Compound	Space group	System	Functional	Result
Ta₅V₂Fe₂Co₄Pt₃	P2₁/m	-	ML-DFT-r2SCAN	R at λ = 650 nm 56.5 %
SmMoO₄F	P1̄	-	ML-r²SCAN shifted to the HSE06 gap	optical absorption coefficient for vertical transitions at a wavelength of 589 nm 0.0 per μm
La₃BiMo₂Se₁₂	P2₁/c	for T = 300 K	ML-DFT-r2SCAN	heat capacity at constant volume (Cv) 1.50 MJ/(m³ K)
K3InNb2O8	P-3m1	-	ML-r²SCAN shifted to the HSE06 gap	n at 589 nm 1.82
SrDy₂Te₄	Pnma	-	ML-r²SCAN+rVV10	ΘD 191 K
defect chalcopyrite zinc aluminum telluride	-	for T = 300 K	ML-DFT-r2SCAN	median free path of the heat carriers 100 nm
Ru₂NiAl	F4̄3m	-	ML-DFT-r2SCAN	current spin polarization 54 %
CrNbSi	Fmmm	-	ML-DFT-r2SCAN	R at λ = 450 nm 52.8 %